Estimates from a network trained on simulations for real and hypothetical materials.

According to ML-r2SCAN+rVV10, amorphous Si87B8Al5 oxynitride with 40% N (remark: a learned potential made the glass) has a mass density ρ$_{m}$ of 2.58 g/cc.
According to ML-r2SCAN+rVV10, amorphous Ca54Si46 oxide (remark: a learned potential made the glass) has a mass density ρ$_{m}$ of 2.84 g/cc.
At the ML-r2SCAN+rVV10 level, Te-Si-Ge glass (32 at.% Si and 21 at.% Ge, balance Te) (remark: a learned potential made the glass) shows a mass density ρ$_{m}$ of 4.56 g/cc.
At the ML-r2SCAN+rVV10 level, sodium aluminum oxide glass (Na$_{0.53}$Al$_{0.47}$O$_{0.97}$) (remark: a learned potential made the glass) shows a mass density ρ$_{m}$ of 2.63 g/cc.
At the ML-r2SCAN+rVV10 level, silicon lanthanum phosphorus oxide glass (Si$_{0.45}$La$_{0.43}$P$_{0.12}$O$_{1.845}$) (remark: a learned potential made the glass) shows a mass density ρ$_{m}$ of 4.34 g/cc.
At the ML-r2SCAN+rVV10 level, indium tungsten silicon oxide glass (In$_{0.58}$W$_{0.25}$Si$_{0.17}$O$_{1.96}$) (remark: a learned potential made the glass) shows a mass density ρ$_{m}$ of 6.11 g/cc.
According to ML-r2SCAN+rVV10, a-(SiO₂)₀.₆₉₁(CaO)₀.₂₇₈(P₂O₅)₀.₀₃₁ (remark: a learned potential made the glass) has a mass density ρ$_{m}$ of 2.55 g/cc.
At the ML-r2SCAN+rVV10 level, Ta$_{32.1}$Al$_{1.3}$O$_{35.3}$N$_{31.3}$ glass (remark: a learned potential made the glass) shows a mass density ρ$_{m}$ of 8.76 g/cc.
At the ML-r2SCAN+rVV10 level, IZO glass (In:Zn = 75:25) (remark: a learned potential made the glass) shows a mass density ρ$_{m}$ of 6.66 g/cc.
According to ML-r2SCAN+rVV10, Si$_{20.4}$Hf$_{9.8}$Zr$_{7.5}$O$_{36.1}$N$_{26.2}$ glass (remark: a learned potential made the glass) has a mass density ρ$_{m}$ of 5.26 g/cc.
At the ML-r2SCAN+rVV10 level, (Al$_{0.86}$B$_{0.14}$)$_{2}$O$_{3}$ glass (remark: a learned potential made the glass) shows a mass density ρ$_{m}$ of 3.04 g/cc.
According to ML-r2SCAN+rVV10, amorphous Zn57Y25Si18 oxide (remark: a learned potential made the glass) has a mass density ρ$_{m}$ of 4.86 g/cc.
According to ML-r2SCAN+rVV10, Te-Ga-As glass (41 at.% Ga and 17 at.% As, balance Te) (remark: a learned potential made the glass) has a mass density ρ$_{m}$ of 5.33 g/cc.
At the ML-DFT (r2SCAN) level, N-Si-Ta-Co glass (24 at.% Si, 22 at.% Ta and 17 at.% Co, balance N) (remark: a learned potential made the glass) shows a mass density ρ$_{m}$ of 8.56 g/cc.
At the ML-r2SCAN+rVV10 level, amorphous Co96Zr4 oxide (remark: a learned potential made the glass) shows a mass density ρ$_{m}$ of 5.70 g/cc.
At the ML-r2SCAN+rVV10 level, Se-Zr-Sb glass (11 at.% Zr and 3 at.% Sb, balance Se) (remark: a learned potential made the glass) shows a mass density ρ$_{m}$ of 4.47 g/cc.